Surrogate-model predictions

[ML-estimated hybrid DFT (HSE06)] SiC (F-43m), V_Si-mediated Sn_Si diffusion, 3C, neutral charge state: migration barrier = 6.1 eV